ML estimates (not calculations).

Calculations on the gallium–silicon anti-site defect pair in Ca3Ga2Si2 (#71) (charge: 0) with ML-r²SCAN yield an antisite pair formation energy (nearby sites) of 0.34 eV.

With ML-r²SCAN, we obtain for the iron–platinum anti-site defect pair in Fe3Pt (#221) (charge: 0) an antisite pair formation energy (nearby sites) of 0.42 eV.

Calculations on the zinc–tellurium anti-site defect pair in zinc telluride (#154) (charge: 0) with ML-r²SCAN+rVV10 yield an antisite pair formation energy (nearby sites) of 4.11 eV.

With ML-r²SCAN+U, we obtain for the technetium–germanium anti-site defect pair in GeTcO4 (#65) (charge: 0) an antisite pair formation energy (nearby sites) of 0.10 eV.

Calculations on the bismuth–tellurium anti-site defect pair in bismuth telluride (#59) (charge: 0) with ML-r²SCAN+rVV10 yield an antisite pair formation energy (nearby sites) of 1.01 eV.

Calculations on the aluminum–tin anti-site defect pair in Al7Sn25 (#1) (charge: 0) with ML-r²SCAN yield an antisite pair formation energy (nearby sites) of -0.08 eV.

With ML-r²SCAN, we obtain for the magnesium–platinum anti-site defect pair in Mg7CuIr4Pt4 (#123) (charge: 0) an antisite pair formation energy (nearby sites) of 1.06 eV.

With ML-r²SCAN, we obtain for Ni and Si on each other's sites in NiSi2 (I4/mcm) (charge: 0) an antisite pair formation energy (nearby sites) of 1.76 eV.

With ML-r²SCAN, we obtain for Ni and Mg on each other's sites in Mg6Ni18NO2 (Fm-3m) (charge: 0) an antisite pair formation energy (nearby sites) of 1.08 eV.

Calculations on the phosphorus–vanadium anti-site defect pair in V4P3 (#12) (charge: 0) with ML-r²SCAN yield an antisite pair formation energy (nearby sites) of 5.18 eV.

Calculations on the bromine–antimony anti-site defect pair in BaSbO2Br (#63) (charge: 0) with ML-r²SCAN yield an antisite pair formation energy (nearby sites) of 4.33 eV.

Calculations on the lanthanum–zirconium anti-site defect pair in La2ZrO5 (#11) (charge: 0) with ML-r²SCAN yield an antisite pair formation energy (nearby sites) of 1.68 eV.

Calculations on the potassium–silver anti-site defect pair in KTmAgO2 (#10) (charge: 0) with ML-r²SCAN yield an antisite pair formation energy (nearby sites) of 2.03 eV.

Calculations on the chromium–silicon anti-site defect pair in Cr9Co3Si4N4 (#42) (charge: 0) with ML-r²SCAN yield an antisite pair formation energy (nearby sites) of 1.85 eV.

Calculations on the aluminum–tin anti-site defect pair in Ba2Al6SnTe12 (#5) (charge: 0) with ML-r²SCAN+rVV10 yield an antisite pair formation energy (nearby sites) of 1.08 eV.

Calculations on the tin–manganese anti-site defect pair in Ir2MnSn (#225) (charge: 0) with ML-r²SCAN yield an antisite pair formation energy (nearby sites) of 0.72 eV.